Rough figures, taken from calculations and perturbed at random.

Applied to LaPd$_5$/AlGaN$_2$(10$\bar{1}$0) (remark: this method failed its lab check), approximate r2SCAN with HSE06 band edges gives the hole barrier as 1.98 eV.
Checked the approximate HSE06 binding energy (positive if they attract) (between neutral defects) for a H–F defect pair (H$_\text{i}$–F$_\text{O}$) in alpha-quartz GeO$_2$ (P3$_1$21) and got 2.66 eV.
For the Ga$_{0.625}$Al$_{0.375}$N/Ga$_{0.4375}$Al$_{0.5625}$N heterojunction, strained to AlN (0001), the electron barrier from the first layer into the second at the approximate HSE06 with spin–orbit coupling level of theory is about 0.12 eV.
For Al$_{0.25}$Ga$_{0.75}$As on (001) GaAs with C substitution for As at the interface (1.56×10¹⁴ cm⁻²), the approximate HSE06 segregation energy (from the interior of GaAs) is about -0.12 eV.
Property: valence offset (film less substrate); system: I-42d SiO2(100) on Fm-3m SrO(100); approximate r2SCAN+rVV10 with HSE06 band edges value: -2.84 eV.
The predicted electron barrier from the lower sheet into the upper for MoSi2N4 on WTeSe, using approximate r2SCAN+rVV10 with HSE06 band edges, is about 0.49 eV.
Evaluating the segregation energy from the bulk for Sb replacing Si in the amorphous Ti$_{0.50}$(Si,Ge)0.50 contact film on Si$_{0.5}$Ge$_{0.5}$ (site 11, 7 Ti and 3 Si neighbors, wide sample 3) with approximate r2SCAN (VASP, relaxed) gives -1.55 eV.
For Cl on O's site next to Cl on O's site in wurtzite ZnO (P63mc), the approximate HSE06 binding energy (positive if they attract) (between neutral defects) is -0.10 eV.
Here the energy relative to the main interface site (in place of N, in the sixth atomic layer of GaN) for In$_{0.25}$Ga$_{0.75}$N on (0001) GaN with Se substitution for N at the interface (2.85×10¹⁴ cm⁻²) is given by approximate r²SCAN as about 0.5 eV.
The approximate r2SCAN with HSE06 band edges result for the electron barrier of ScPd$_3$/InGaP$_2$(001) (remark: this method failed its lab check) is about 0.56 eV.
Our approximate r²SCAN estimate of the free energy of segregation to grain boundaries for Rh in Al at 900 K is -0.7 eV.
